Machine-learning estimates for materials that may not exist:

When ZrPdPtAl (space group #216) is calculated with ML-r²SCAN, the ρ(300 K) is 86 μΩ cm.
We ran ML-r²SCAN on GaFe5CoNiPd (space group #164) and found that its ρ(300 K) is 8.7 μΩ cm.
We ran ML-PBEsol+SOC on ZrC (space group #225) and found that its ρ(300 K) is 18.0 μΩ cm.
We ran ML-r²SCAN on LaRhGe (space group #129) and found that its ρ(300 K) is 62 μΩ cm.
We ran ML-r²SCAN on Li2IrPt4Au (space group #156) and found that its ρ(300 K) is 11.4 μΩ cm.
When Y5Al2Ru12O4 (space group #167) is calculated with ML-r²SCAN, the ρ(300 K) is 138 μΩ cm.
We ran ML-GGA-PBEsol on VZrN2 (space group #60) and found that its ρ(300 K) is 73 μΩ cm.
When La2Sc2In6Sn3Sb3 (space group #139) is calculated with ML-r²SCAN, the ρ(300 K) is 34.1 μΩ cm.
We ran ML-r²SCAN on Zr3Ta12Rh3C7 (space group P4mm) and found that its ρ(300 K) is 36.0 μΩ cm.
When Si3SnPd9Rh3 (space group #82) is calculated with ML-r²SCAN, the ρ(300 K) is 33.8 μΩ cm.
When Ge2As (space group #129) is calculated with ML-GGA-PBEsol, the ρ(300 K) is 14.6 μΩ cm.
When Sc6Re2O (space group #14) is calculated with ML-r²SCAN, the ρ(300 K) is 194 μΩ cm.
When Sc7Re2Si3Mo2C4 (space group #156) is calculated with ML-r²SCAN, the ρ(300 K) is 94 μΩ cm.
When Zn3GaNi2Pd10 (space group #47) is calculated with ML-r²SCAN, the ρ(300 K) is 13.5 μΩ cm.
We ran ML-GGA-PBEsol on RuPd3Be16Al4 (space group P-43m) and found that its ρ(300 K) is 20.2 μΩ cm.
When HfZr4C5 (space group #139) is calculated with ML-r²SCAN, the ρ(300 K) is 17.5 μΩ cm.
We ran ML-GGA-PBEsol on Ba2Au7In (space group #115) and found that its ρ(300 K) is 33.1 μΩ cm.
When Y3InO (space group #129) is calculated with ML-GGA-PBEsol, the ρ(300 K) is 53 μΩ cm.
When Bi3Te2 (space group #155) is calculated with ML-r²SCAN, the ρ(300 K) is 76 μΩ cm.
When V15CuC8 (space group #65) is calculated with ML-GGA-PBEsol, the ρ(300 K) is 55 μΩ cm.
We ran ML-r²SCAN on HoMn4Ge2 (space group #136) and found that its ρ(300 K) is 101 μΩ cm.
We ran ML-r²SCAN on IrP (space group Cmcm) and found that its ρ(300 K) is 42.6 μΩ cm.
When Hf3ZrN2 (space group #148) is calculated with ML-r²SCAN, the ρ(300 K) is 53 μΩ cm.
We ran ML-r²SCAN on Na3Ba2Cu2 (space group #65) and found that its ρ(300 K) is 27.2 μΩ cm.